Values estimated by a neural network for known or invented materials (not first-principles results).

ML-HSE06 hybrid DFT run on Fe₃InLiMo₃O₁₁ (#11) finished: predicted bandgap = 1.6 eV